# A fitted model's guesses for known or invented materials (not first-principles results)

Crystal; Symmetry; Case; Method; Remark; Result
O7 Si2 Y2; C2/m; point defect F_O, under the most favorable growth conditions for the defect; ML-r2SCAN with HSE06 band edges; further charges may be stable; formation energy with the Fermi level at midgap 0.08 eV
Ga1 Sb1; F-43m; point defect Sn_Sb, under the most favorable growth conditions for the defect; ML-r2SCAN+rVV10 with HSE06 band edges; further charges may be stable; formation energy with the Fermi level at midgap 0.04 eV
zinc-blende ZnPo; -; point defect Zn_Po, under the most favorable growth conditions for the defect; ML-r2SCAN with HSE06 band edges; further charges may be stable; formation energy with the Fermi level at midgap 1.99 eV
pyrite-type RuTe2; -; point defect F_Te, under the most favorable growth conditions for the defect; ML-r2SCAN with HSE06 band edges; further charges may be stable; formation energy with the Fermi level at midgap 1.56 eV
Cu2Ga2Te3S; C2; Mg on Cu's site; an ML model of the study of a defect (r2SCAN+rVV10, against HSE06's band edges); further charges may be stable; ΔEf of the defect at midgap under optimal growth conditions for its formation 1.11 eV
Cu3 Na1 S1 Se1; I2_13; point defect Na_Cu, under the most favorable growth conditions for the defect; ML-r2SCAN with HSE06 band edges; further charges may be stable; formation energy with the Fermi level at midgap 0.58 eV
ZnSc2S4; Fd-3m; interstitial H, in the growth that favours it most; ML-r2SCAN with HSE06 band edges; further charges may be stable; formation energy with the Fermi level at midgap 1.00 eV
InGaSb2; P-4m2; interstitial Sc; an ML model of the study of a defect (r2SCAN+rVV10, against HSE06's band edges); further charges may be stable; ΔEf of the defect at midgap under optimal growth conditions for its formation 1.90 eV
MgZnO2; Pmc21; Fe on Mg's site, in the growth that favours it most; ML-r2SCAN with HSE06 band edges; further charges may be stable; formation energy with the Fermi level at midgap -0.58 eV
S2 Si1; P-3m1; point defect Y_Si; an ML model of the study of a defect (r2SCAN+rVV10, against HSE06's band edges); further charges may be stable; ΔEf of the defect at midgap under optimal growth conditions for its formation 1.86 eV
Ag3 S3 Sb3 Sr4 Te10; P2_1; point defect N_Te, under the most favorable growth conditions for the defect; ML-r2SCAN with HSE06 band edges; further charges may be stable; formation energy with the Fermi level at midgap 3.35 eV
In3GaAs4; P-43m; interstitial H; an ML model of the study of a defect (r2SCAN+rVV10, against HSE06's band edges); further charges may be stable; ΔEf of the defect at midgap under optimal growth conditions for its formation 1.52 eV